Rough figures, taken from calculations and perturbed at random

Q: What does approximate HSE06 give for a defect pair of a Ge atom occupying a Ga lattice site and a Ga vacancy in hexagonal gallium nitride?
A: The (0/-1) level's depth below the conduction band minimum is 1.76 eV.

Task: estimate the approximate HSE06 result for N on B's site next to a vacancy of B in h-BN (P63/mmc) (remark: N_B–v_B(+2) may not be converged).
Answer: (+2/+1) level's depth below the conduction band minimum 4.15 eV